C18H20O2 (space group #2)
functional: ML-r2SCAN+rVV10
CBM effective mass: 5 m₀

Ga2GeMgN4 (space group #7)
functional: ML-DFT (r2SCAN)
CBM effective mass: 0.22 m₀